Surrogate-model predictions

Q: What does estimated HSE06 give for S in place of one O atom next to a Na atom at an interstitial site in monoclinic HfO2 (remark: shallow levels aren't counted)?
A: The ε(+7/+5) − E_V is 0.75 eV.